Estimated by a model fitted to DFT

ML-predicted r2SCAN+rVV10 predicts that ScPt(111)/ScRh₃(100) has a work of separation of 3.8 J/m².